Machine-learning estimates, not calculations

hexagonal GaN, nearest-neighbor As(Ga)–Nᵢ pair by ML-predicted hybrid DFT (HSE06) => binding energy (positive if they attract) (As_Ga(0) + N_i(-1) → As_Ga–N_i(-1)) 1.55 eV
3C-SiC, nearest-neighbor Be(Si)–Co(C) pair by ML-estimated hybrid DFT (HSE06) (remark: shallow levels aren't counted) => transition level below conduction band (+2/+1) 1.95 eV
2H-MoS2 in P63/mmc, vacancy of S next to interstitial vanadium (V, which isn't a vacancy) by ML-predicted hybrid DFT (HSE06) (remark: shallow levels aren't counted) => transition level above valence band (0/-1) 1.4 eV
rhombohedral LaAlO3 in R-3c, vacancy of Al next to interstitial Na by ML-hybrid DFT (HSE06) (remark: shallow levels aren't counted) => transition level above valence band (0/-2) 0.99 eV
monoclinic ZrO₂, oxygen vacancy adjacent to the vanadium interstitial by estimated hybrid DFT (HSE06) => binding energy (positive if they attract) (v_O(+2) + vanadium_i(+2) → v_O–vanadium_i(+4)) -0.37 eV
monoclinic HfO₂ in P2₁/c, nearest-neighbor P(O)–Oᵢ pair by ML-predicted hybrid DFT (HSE06) (remark: shallow levels aren't counted) => transition level above valence band (+1/-1) 3.51 eV
θ-Al₂O₃, nearest-neighbor Si(O)–Liᵢ pair by surrogate hybrid DFT (HSE06) => binding energy (positive if they attract) (Si_O(+2) + Li_i(+1) → Si_O–Li_i(+3)) -0.49 eV
zinc-blende CdTe, nearest-neighbor Coᵢ–Cuᵢ pair by estimated hybrid DFT (HSE06) => binding energy (positive if they attract) (Co_i(+1) + Cu_i(+1) → Co_i–Cu_i(+2)) -0.17 eV
alpha-quartz SiO₂, nearest-neighbor Sn(Si)–Te(O) pair by estimated hybrid DFT (HSE06) => binding energy (positive if they attract) (Sn_Si(0) + Te_O(+2) → Sn_Si–Te_O(+2)) 1.42 eV
zinc-blende GaAs, nearest-neighbor Zn(Ga)–Nᵢ pair by estimated hybrid DFT (HSE06) (remark: shallow levels aren't counted) => transition level above valence band (0/-1) 0.75 eV
zinc-blende Si₀.₅Ge₀.₅ in F-43m, nearest-neighbor Sb(Si)–Liᵢ pair, ordered alloy structure by surrogate hybrid DFT (HSE06) => binding energy (positive if they attract) (Sb_Si(+1) + Li_i(+1) + 2 e⁻ → Sb_Si–Li_i(0)) 0.11 eV
diamond cubic Si in Fd-3m, Ga on Si's site next to P on Si's site by surrogate hybrid DFT (HSE06) => binding energy (positive if they attract) (Ga_Si(-1) + P_Si(+1) → Ga_Si–P_Si(0)) 0.78 eV
Y2O3 in Ia-3, P migration by the interstitial mechanism, bixbyite, charge +5 by surrogate hybrid DFT (HSE06) => migration barrier 2.58 eV
AlN in P6₃mc, hafnium hopping between interstitial positions, wurtzite, q=+4 by ML-estimated hybrid DFT (HSE06) => migration barrier 1.91 eV
zinc-blende GaP in F-43m, nearest-neighbor Be(Ga)–Se(P) pair by ML-hybrid DFT (HSE06) => binding energy (positive if they attract) (Be_Ga(-1) + Se_P(+1) → Be_Ga–Se_P(0)) 0.61 eV
rutile TiO₂ in P4₂/mnm, nearest-neighbor Mg(Ti)–Sb(Ti) pair by ML-predicted hybrid DFT (HSE06) (remark: shallow levels aren't counted) => transition level above valence band (+1/-1) 0.42 eV
rutile GeO₂ in P4₂/mnm, nearest-neighbor Cu(Ge)–Na(Ge) pair by ML-predicted hybrid DFT (HSE06) => binding energy (positive if they attract) (between neutral defects) 1.62 eV
beta-Ga₂O₃, nearest-neighbor Lu(Ga)–V(Ga) pair by ML-estimated hybrid DFT (HSE06) (remark: shallow levels aren't counted) => transition level above valence band (0/-1) 1.51 eV
hexagonal La2O3 in P-3m1, As on La's site next to Be on La's site by surrogate hybrid DFT (HSE06) (remark: shallow levels aren't counted) => transition level above valence band (-1/-3) 3.89 eV
romarchite (SnO), nearest-neighbor In(Sn)–Na(Sn) pair by ML-estimated hybrid DFT (HSE06) => binding energy (positive if they attract) (between neutral defects) 0.14 eV
ordered Hf₀.₅Zr₀.₅O₂ in Pc, nearest-neighbor Ga(Hf)–Na(Hf) pair, ordered alloy structure by estimated hybrid DFT (HSE06) (remark: shallow levels aren't counted) => transition level above valence band (0/-1) 1.03 eV
2H-WS₂ in P6₃/mmc, nearest-neighbor B(W)–Feᵢ pair by ML-hybrid DFT (HSE06) => binding energy (positive if they attract) (Fermi level at the valence band's top) 1.82 eV
LiTaO₃ in R3c, zirconium hopping between interstitial positions, rhombohedral, q=+2 by ML-hybrid DFT (HSE06) => migration barrier 2.02 eV
h-BN in P63/mmc, Hf on B's site next to interstitial O by surrogate hybrid DFT (HSE06) (remark: shallow levels aren't counted) => transition level above valence band (+1/-1) 2.03 eV
HfSiO₄ in I4₁/amd, nearest-neighbor F(O)–Cuᵢ pair by estimated hybrid DFT (HSE06) (remark: shallow levels aren't counted) => transition level above valence band (+3/+2) 1.69 eV
InGaZnO₄ in P2/m, nearest-neighbor Ta(In)–Liᵢ pair, ordered alloy structure by estimated hybrid DFT (HSE06) => binding energy (positive if they attract) (Ta_In(+2) + Li_i(+1) → Ta_In–Li_i(+3)) -0.57 eV